Throughout this document, values are a machine-learned model's estimates of what the named functional would produce, not calculations or measurements. Some random noise has been added.

Within the ML-estimated r2SCAN approximation, the relaxed separation work for Au(111) bonded to MoN-ended MoN(11-20) (δ-MoN structure) with 5.4 atoms of H per square nanometre in between (remark: not checked against measurements) takes the value 1.12 J/m2.
Evaluating the neutral binding energy (referenced to the two isolated neutral defects, positive if pairing is favoured) for Pd at an interstitial site directly beside interstitial B in germanium with ML-estimated HSE06 gives 1.61 eV.
ML-estimated r2SCAN interfacial dopant segregation energy for the Fe interstitial placed at the NbN (rock salt)-on-Ge(110) interface (remark: an idealized interface): -2.8 eV.
The ML-estimated r2SCAN prediction for the relaxed adhesion energy (work per area to split the interface, minimized over which surface keeps the impurity) of a layer of Bi(0001) on a substrate of V-ended V2AlC(0001) (211 MAX structure) with H impurities at 3.5e14 cm⁻² sandwiched between them (remark: not checked against measurements) is 1.7 J/m2.
With exchange and correlation described by ML-estimated HSE06, the neutral-pair binding energy (positive when the pair is more stable than its separate neutral parts) for the nearest-neighbour configuration of the Mn_i defect and an extra W atom between lattice sites in BAs is 1.1 eV.
The ML-estimated HSE06 result for the binding energy (energy released when two neutral defects form a neutral pair) of Cu2O containing an interstitial Hf atom and one Br atom in place of a host O atom as nearest neighbours is 0.5 eV.
For a complex of an extra W atom between lattice sites and a single Al interstitial at nearest-neighbour separation in Si (remark: all defects neutral), the ML-estimated HSE06 pairwise binding energy is 0.7 eV.
The ML-estimated r2SCAN dopant segregation energy (best interface site relative to the semiconductor interior, negative if the interface is preferred) for an interstitial O atom at the interface of V3Ge on Si(001) (remark: an idealized interface) is 0.4 eV.
